A machine-learned model estimated all of the following values to approximate the stated functional; they are not calculations or measurements. Some random noise has been added.

With the ML-estimated r2SCAN functional, the work of separation (relaxed, with the impurity staying on whichever surface gives the lower energy) for the W(110)/X2 oxyorthosilicate-type Y2SiO5(-111) boundary decorated with Al at a dose of 7.9e14 cm^-2 (remark: not checked against measurements) works out to about 1.4 J/m2.
Applied to Ni(001) on corundum-type Al2O3(11-20) with Cl at a coverage of 0.17 ML trapped beneath the film (remark: not checked against measurements), ML-estimated r2SCAN gives the work of adhesion (energy per area to part the interface into relaxed surfaces, leaving the impurity where the energy is lower) as about 0.3 J/m².
Checked the ML-estimated HSE06 pair binding energy (neutral charge states, negative if unbound) for Y on a host lattice site paired with As substituting for Ge at nearest-neighbour distance in germanium and got 1.9 eV.
The ML-estimated HSE06 result for the incremental interstitial binding energy of interstitial Ni bound to the BeV cluster in silicon (remark: all defects neutral) is about 2.90 eV.
The work of separation after relaxation that ML-estimated r2SCAN+rVV10 assigns to C49-type TiSi2(111) coated with Cu3Au(111), with 3.6 Mg atoms per square nanometre at the boundary (remark: this method has passed no lab check, and failed one on pairs that react) is 2.0 J/m².
The ML-estimated HSE06 data give the pairwise binding energy for an interstitial Au atom immediately neighbouring a substitutional Ba atom in silicon (remark: all defects neutral) as about 2.49 eV.
[ML-estimated r2SCAN+rVV10] The relaxed film-substrate work of separation for the Ag(111)-on-Ca-ended CaSnO3(010) (orthorhombic perovskite structure) interface carrying 3.2 atoms/nm² of Si (remark: this method failed a lab check: a work of adhesion's change between two substrates) is about 1.37 J/m².
